| compound | functional | remark | n-type barrier height [eV] |
|---|---|---|---|
| Ni3Sn4/InAlAs2(001) interface | ML-r²SCAN with HSE06 band edges | this method failed a lab check | 0.6 |
| NbC on Si(111), with segregated Zn | ML-r²SCAN with HSE06 band edges | this method failed a lab check | 0.5 |